Estimates for ideal, clean interfaces

MoO2(101) (P42/mnm)/Ti6O(0001) (P-31c) junction | ML-predicted r2SCAN+rVV10 | work of separation W_sep 5.15 J m⁻²
CuAl(001) (C2/m)/K3Sb(0001) (P63/mmc) junction | ML-predicted r2SCAN+rVV10 (remark: this method failed a lab check: work of separation) | work of separation W_sep 1.02 J m⁻²
TaB(010) (Cmcm)/Pb(100) (Fm-3m) junction | ML-predicted r2SCAN+rVV10 | work of separation W_sep 2.98 J m⁻²
TaAs(101) (I41md)/NaBr(100) (Fm-3m) junction | ML-predicted r2SCAN+rVV10 (remark: this method failed a lab check: work of separation) | work of separation W_sep 0.3 J m⁻²
ScAl3N4(010) (Cm) [wurtzite (11-20)]/ZnSnF6(01-12) (R-3) junction | ML-predicted r2SCAN+rVV10 | work of separation W_sep 2.21 J m⁻²
CoSi2(110) (fluorite type)–Pt3Sn(111) interface | ML-predicted r2SCAN+rVV10 (remark: this method has passed no lab check, and failed one on pairs that react) | work of separation W_sep 3.17 J m⁻²
CaAg(111) (Cmcm)/AlB2(0001) (P6/mmm) junction | ML-predicted r2SCAN+rVV10 | work of separation W_sep 2.23 J m⁻²
Co(10-11) (P63/mmc)/Ta5N6(0001) (P63/mcm) junction | ML-predicted r2SCAN+rVV10 | work of separation W_sep 2.96 J m⁻²
ZrSi(001) (Cmcm)/MgAg(100) (Pm-3m) junction | ML-predicted r2SCAN+rVV10 | work of separation W_sep 2 J m⁻²
Th(110) (Fm-3m)/IrAs3(110) (Im-3) junction | ML-predicted r2SCAN+rVV10 (remark: this method failed a lab check: work of separation) | work of separation W_sep 3.7 J m⁻²
Ru7B3(0001) (P63mc)/RbSmS2(0001) (R-3m) junction | ML-predicted r2SCAN+rVV10 (remark: this method failed a lab check: work of separation) | work of separation W_sep 0.57 J m⁻²
Ag2F(10-10) (P-3m1)/Ta2Si(101) (I4/mcm) junction | ML-predicted r2SCAN+rVV10 | work of separation W_sep 2.83 J m⁻²
Cu2GeTe3(010) (Imm2)/NbN(10-10) (P-6m2) junction | ML-predicted r2SCAN+rVV10 | work of separation W_sep 0.55 J m⁻²
Mo5Ge3(101) (I4/mcm)/Zr3O(0001) (R-3c) junction | ML-predicted r2SCAN+rVV10 | work of separation W_sep 4.23 J m⁻²
LaRh2(110) (Fd-3m)/ZrB12(110) (Fm-3m) junction | ML-predicted r2SCAN+rVV10 | work of separation W_sep 4.11 J m⁻²
P-62m Pd2Si(10-10) on P63/mmc Nb2AlC(0001) | ML-predicted r2SCAN+rVV10 | work of separation W_sep 4.41 J m⁻²